# Surrogate-model predictions for known or invented materials

1. CsTh₂Sb₃ in P3̄m1: ML-DFT (r2SCAN) hole Fröhlich coupling constant 0.94
2. Ca₃V₆O₆N₈ in P3̄: ML-DFT (r2SCAN) hole Fröhlich coupling constant 2.25
3. Ca₃Cd₂Pd₃O₈ in C2/m: ML-DFT (r2SCAN) hole Fröhlich coupling constant 2.56
4. CsSbO₃ in R3̄: ML-DFT (r2SCAN) hole Fröhlich coupling constant 8.8